Learned estimates of DFT results for real and hypothetical materials:

We ran ML-HSE06+D3 on Ga2MgSiSb4 (space group Pmn21) and found that its estimated band gap is 0.90 eV.
When Nb2O3S3 (space group Amm2) is calculated with ML-HSE, the estimated band gap is 0.97 eV.
When MnCaO2 (space group Fd-3m) is calculated with ML-HSE, the estimated band gap is 3.91 eV.
We ran ML-HSE on Ni3Ba4O9 (space group P321) and found that its estimated band gap is 2.75 eV.
When CaNiHgF6 (space group P-31c) is calculated with ML-HSE, the estimated band gap is 4.28 eV.
We ran ML-HSE on Al3NiCsCl12 (space group P21/c) and found that its estimated band gap is 4.66 eV.
When TlLa3Sr2SiBr4 (space group P42/mmc) is calculated with ML-HSE, the estimated band gap is 0.00 eV.
When Ho2CuGe4O12 (space group P-1) is calculated with ML-DD-r²SCANH with spin-orbit coupling (remark: 4f levels left out), the estimated band gap is 5.80 eV.
We ran ML-HSE on FeTlTi13Se2O30 (space group R3m) and found that its estimated band gap is 2.52 eV.
We ran ML-HSE on PtBi7InZnS14 (space group R3m) and found that its estimated band gap is 0.98 eV.
When IrSrO4 (space group Pbcn) is calculated with ML-G0W0 with spin-orbit coupling, the estimated band gap is 1.79 eV.
We ran ML-HSE on CdMg2Eu3P3O3 (space group Pmc21) and found that its estimated band gap is 0.13 eV.
When Cr2Si3O3N4 (space group P-421m) is calculated with ML-HSE, the estimated band gap is 2.00 eV.
We ran ML-HSE on Ca2LaYCr2Se8 (space group P1) and found that its estimated band gap is 0.88 eV.
When MnCa16Si7O32 (space group P1) is calculated with ML-HSE, the estimated band gap is 3.19 eV.
When C16H23NO8 (space group P1) is calculated with ML-HSE, the estimated band gap is 5.11 eV.
We ran ML-HSE on Ga7YN8 (space group Cm) and found that its estimated band gap is 2.94 eV.
We ran ML-HSE on ordered BaSe0.75S0.25 (space group R-3m) and found that its estimated band gap is 2.83 eV.
When InCuTlNaS4 (space group P-1) is calculated with ML-HSE, the estimated band gap is 1.05 eV.
When La6Cu6Pb3Sr3Ba6Sb2S32 (space group P1) is calculated with ML-HSE, the estimated band gap is 1.98 eV.
We ran ML-HSE on MnK2Br6 (space group P-31m) and found that its estimated band gap is 1.19 eV.
When Rb2GeAs2 (space group Ibam) is calculated with ML-HSE, the estimated band gap is 1.51 eV.
We ran ML-HSE on Mg7Sc4SiN10 (space group P21) and found that its estimated band gap is 2.63 eV.
We ran ML-HSE on NbCa3As3O (space group Pnma) and found that its estimated band gap is 1.70 eV.